Learned estimates of DFT results for known or invented materials

We ran ML-r2SCAN on SnSrO2Cl (P21, #4) and found that its static εr is 12.6.
When the point defect Se_Te in GaTe (P63/mmc, #194) (in the growth that favours it most) is calculated with ML-r2SCAN+rVV10 with HSE06 band edges (remark: further charges may be stable), the ΔHf (EF = E_VBM + Eg/2) is 0.10 eV.
We ran an ML model of the study of a defect (r2SCAN+rVV10, against HSE06's band edges, with one trapped carrier's self-interaction removed) on the point defect Se_S in InZn3LiS5 (I-4, #82) (remark: further charges may be stable) and found that its E_f(defect) at EF = (EV + EC)/2 for the most favorable chemical potentials is 0.12 eV.
When Be(0001) bonded to anti-rutile-type Ti2N(111) is calculated with ML-r2SCAN+rVV10 (remark: this method failed a lab check), the work of separation is 2.86 J/m^2.
When FeOF(101) (P41212, #92) is calculated with ML-r2SCAN, the ionisation energy is 7.02 eV.
We ran ML-r2SCAN+rVV10 on amorphous germanium lead oxide (Pb/(Ge+Pb) = 0.13) (remark: a learned potential made the glass) and found that its elastic modulus (E) is 43.2 GPa.
When amorphous Ta0.8Ti0.2O2.4 on AlGaAs2 is calculated with ML-r2SCAN with hybrid band edges (remark: a learned potential made the glass; this method failed a lab check), the conduction-edge offset (Ta0.8Ti0.2O2.4 minus AlGaAs2) is 0.26 eV.
When TiCdCu2Te4(102) (P-42m, #111) is calculated with ML-RPBE, the hydrogen adsorption energy calculated with the RPBE functional is 0.50 eV.